Machine-learning estimates for known or invented materials:

Calculations on a neutral magnesium vacancy (V_Mg) in CaMgO3 (Pnma, #62) (Mg-rich growth conditions) with ML-r2SCAN+U yield a formation enthalpy of 8.3 eV.